Calculated results with some random noise added

monoclinic Ga2O3, Ti occupying one Ga site with one C atom in place of a host O atom as its nearest neighbour
functional: approximate HSE06
fixed-charge binding energy for C_O(0) + Ti_Ga(+1) → C_O–Ti_Ga(+1): 0 eV

HfO2 (Pca21), V_O vacancy beside a F atom occupying an O site
functional: approximate HSE06
fixed-charge binding energy for F_O(+1) + v_O(0) → F_O–v_O(+1): 0.14 eV

α-Al2O3, complex of a C_Al substitution and a fluorine atom occupying an oxygen site
functional: approximate HSE06
remark: C_Al–F_O can rearrange into a lower defect
binding energy (positive if they attract) (Fermi level at the valence band's top): -0.18 eV

diamond cubic Si, complex of In in place of one Si atom and a Te_Si substitution
functional: approximate HSE06
binding energy (Fermi level at the valence band's top): 1.11 eV

ZrSiO4 (I41/amd), La on Zr's site next to Y on Zr's site
functional: approximate HSE06
complex binding energy with E_F at the host's own trapped electron's level: -0.36 eV

4H-SiC, O on the C sublattice and one O atom in place of a host C atom on neighbouring sites
functional: approximate HSE06
remark: O_C–O_C(+4) may not be converged
complex binding energy, O_C(+2) + O_C(+2) → O_C–O_C(+4): -1.27 eV

monoclinic ZrO2, N occupying one O site immediately neighbouring La at a site normally held by Zr
functional: approximate HSE06
complex binding energy, La_Zr(-1) + N_O(+4) → La_Zr–N_O(+3): 0.78 eV

InGaZnO4 (P2/m), nearest-neighbour pair of one Al atom in place of a host Ga atom and one Mg atom in place of a host Zn atom, an ordered alloy
functional: approximate HSE06
binding energy at E_F = mid-gap: -0.01 eV

In0.5Ga0.5As, with In and Ga in alternate (001) planes (the real alloy is mostly random), vacancy on the Ga sublattice adjacent to one Be atom in place of a host Ga atom
functional: approximate HSE06
remark: Be_Ga–v_Ga can rearrange into a lower defect; v_Ga can rearrange into a lower defect
complex binding energy for total charge -3: -0.38 eV

zinc-blende CdTe (F-43m), complex of Ag replacing a Cd atom and a Te vacancy
functional: approximate HSE06
energy lowering upon pairing, Ag_Cd(-1) + v_Te(0) → Ag_Cd–v_Te(-1): 0.66 eV

α-quartz SiO2, aluminum atom occupying a silicon site next to a vacancy on the oxygen site
functional: approximate HSE06
binding energy (positive if they attract) (Fermi level at the valence band's top): 1.32 eV

CaF2 (Fm-3m), O_F-F_i pair
functional: approximate HSE06
complex binding energy with E_F at mid-gap: -0.22 eV

wurtzite GaN (P63mc), Mg_Ga-V_Ga pair
functional: approximate HSE06
remark: Mg_Ga–v_Ga(+2) can rearrange into a lower defect; the host may rearrange around Mg_Ga–v_Ga(+2); Mg_Ga–v_Ga can rearrange into a lower defect
stabilization energy of the pair in Mg_Ga(0) + v_Ga(+1) + h⁺ → Mg_Ga–v_Ga(+2): 1.61 eV

bixbyite In2O3 (Ia-3), Hf on In's site next to Sn on In's site
functional: approximate HSE06
binding energy (positive if they attract) (Hf_In(+1) + Sn_In(+1) → Hf_In–Sn_In(+2)): -0.56 eV

c-BN, nearest-neighbor pair of a vacant B site and substitutional Si on the B sublattice
functional: approximate HSE06
remark: v_B(-3) may not be converged
binding energy of the complex formed via Si_B(+1) + v_B(-3) → Si_B–v_B(-2): 2.3 eV

HfZrO4 (Pc), Ta on Hf's site next to a vacancy of Hf, an ordered alloy
functional: approximate HSE06
remark: the host may rearrange around Ta_Hf–v_Hf(0); v_Hf(0) can rearrange into a lower defect; the host may rearrange around v_Hf(0); v_Hf can rearrange into a lower defect
neutral complex dissociation energy: 3.66 eV

hafnon, HfSiO4, Al_Si-Si_Hf pair
functional: approximate HSE06
remark: Al_Si–Si_Hf can rearrange into a lower defect
defect-pair binding energy for Al_Si(0) + Si_Hf(0) → Al_Si–Si_Hf(0): 1.27 eV

wurtzite AlN, single Ti atom replacing Al directly beside a single H interstitial
functional: approximate HSE06
binding energy with the Fermi level at mid-gap: 0.3 eV

zinc-blende InP (F-43m), substitutional Se on the P site with an interstitial H atom as its nearest neighbour
functional: approximate HSE06
neutral complex dissociation energy: 0.86 eV

rutile TiO2 (P42/mnm), Nb_Ti-V_O complex
functional: approximate HSE06
remark: sensitive to the host's soft mode
binding energy (attraction positive) for Nb_Ti(0) + v_O(0) → Nb_Ti–v_O(0): 0.01 eV

zinc-blende GaAs, Ga at an As site next to a V_As vacancy
functional: approximate HSE06
remark: Ga_As–v_As can rearrange into a lower defect; v_As can rearrange into a lower defect
pair binding energy at total charge -1: 1.05 eV

wurtzite ZnO, Cl_O-V_O pair
functional: approximate HSE06
neutral complex dissociation energy: -0.09 eV

zinc-blende SiGe (F-43m), P-on-Si substitution with one P atom in place of a host Ge atom as its nearest neighbour, an ordered alloy
functional: approximate HSE06
remark: P_Ge–P_Si can rearrange into a lower defect; P_Si(+1) can rearrange into a lower defect
binding energy (positive if they attract) (Fermi level at mid-gap): -0.62 eV

tetragonal SrTiO3, single Ti vacancy in the first coordination shell of the Nb-on-Ti substitution
functional: approximate HSE06
remark: sensitive to the host's soft mode; the perfect host can distort, which the reference lacks; Nb_Ti–v_Ti can rearrange into a lower defect; v_Ti can rearrange into a lower defect
association energy for Nb_Ti(+1) + v_Ti(-4) → Nb_Ti–v_Ti(-3): -0.13 eV

diamond-cubic Ge, C_Ge-N_Ge pair
functional: approximate HSE06
binding energy (positive if they attract) (between neutral defects): 0.06 eV

bixbyite Y2O3, H at an interstitial site next to substitutional Si on the Y site
functional: approximate HSE06
association energy for Si_Y(+1) + H_i(+1) → Si_Y–H_i(+2): 0.24 eV

hexagonal La2O3, Al on La's site next to N on O's site
functional: approximate HSE06
remark: N_O(+4) may not be converged
binding energy (positive if they attract) (Al_La(0) + N_O(+4) → Al_La–N_O(+4)): 1.78 eV

wurtzite BeO, oxygen vacancy paired with interstitial hydrogen
functional: approximate HSE06
charge-conserving binding energy for v_O(0) + H_i(-1) → v_O–H_i(-1): 0.81 eV

diamond, H_i defect immediately neighbouring Si occupying one C site
functional: approximate HSE06
binding energy (positive if they attract) (Si_C(0) + H_i(+1) → Si_C–H_i(+1)): 0.02 eV

2H-WSe2, O on Se's site next to interstitial H
functional: approximate HSE06
binding energy, neutral complex from neutral partners: 0.1 eV

cubic ZnS, missing Zn atom beside a Na atom occupying a Zn site
functional: approximate HSE06
remark: Na_Zn–v_Zn can rearrange into a lower defect
charge-conserving binding energy for Na_Zn(-1) + v_Zn(-2) → Na_Zn–v_Zn(-3): -0.88 eV